{"compound": "gallium(II) sulfide", "space_group": "P63/mmc, No. 194", "system": "substitutional fluorine on the sulfur site", "method": "ML-HSE06 hybrid DFT", "remark": "further charges may be stable", "trap level E_t − E_v (1+/0) [eV]": 1.25}
{"compound": "film of PtAl2 on InGaAs2(001)", "method": "ML-r2SCAN meta-GGA", "γ_int [J m⁻²]": 0.90}